Formula & Symmetry & Case & Method & Remark & Result \\
\hline
sodium hexafluorostannate & P$\bar{4}$n2 & - & ML-HSE06 & - & electronic permittivity 1.90 \\
(001)-oriented Li$_2$SnP$_6$O$_{18}$ surface & P1 & - & ML-r2SCAN & - & ionization potential 8.04 eV \\
Si(100) covered by NbRu(110) & - & - & ML-r2SCAN+rVV10 & this method failed a lab check & work of separation 3.79 J/m² \\
Sr0.5Ca0.5HfO3/LaSc0.5In0.5O3 on CaZr0.5Ge0.5O3(001) & - & - & an ML model of a dielectric-dependent hybrid + spin-orbit coupling & this method failed a lab check & hole barrier from the first layer into the second -0.52 eV \\
Sn(100) deposited on TaC(001) & - & - & ML-r2SCAN+rVV10 & this method failed a lab check & work of separation 1.19 J/m² \\
Zr(0001) deposited on Al-terminated LiAlO$_2$(101) & - & - & ML-r2SCAN+rVV10 with HSE06 band edges & - & electron barrier 2.36 eV \\
Li4La3N3O15 & R32 & (11-20) surface, from the bulk band edges & ML-HSE06 & - & ionization potential 7.01 eV \\
Ba$_2$Ru$_2$CoTe$_2$O$_{12}$ & Imm2 & - & ML-r2SCAN+U and HSE06 & - & electronic permittivity 4.91 \\
Y4NiRuAu2 & P63/mmc & - & ML-r2SCAN+rVV10 & - & shear modulus 32.2 GPa \\
CdZnTe2 & Cm & C on Te's site & ML-r2SCAN+rVV10 with HSE06 band edges & further charges may be stable & transition level above valence band (0/-1) 0.31 eV \\
CdSe$_{0.75}$Te$_{0.25}$–InAs$_{0.6875}$P$_{0.3125}$ heterointerface, coherently strained to (001)-oriented In$_{0.375}$Ga$_{0.625}$As & - & - & ML-HSE06 + spin-orbit coupling & this method failed a lab check & hole barrier from the first layer into the second -0.28 eV \\
a-Si–Al–O–N (20.2 at.% Si, 19.4 at.% Al, 42.3 at.% O and 18.1 at.% N) & - & - & ML-r2SCAN & a learned potential made the glass & static dielectric constant 7.42 \\
V2La3H & I-4m2 & - & ML-PBEsol & - & bulk modulus 47.0 GPa \\
ordered Ni$_3$Sn$_{0.2}$Ge$_{0.8}$ & P4/mmm & - & ML-r2SCAN & - & plasma frequency 1.74 eV \\
Fe$_2$PaTiO$_6$ & P1 & at 300 K & ML-r2SCAN+U & - & isotopically pure lattice thermal conductivity 4.6 W/(m K) \\
KNaCr$_2$W$_2$O$_{10}$ & Ia$\bar{3}$ & - & ML-r2SCAN+U & - & hole mass 6.3 m_e \\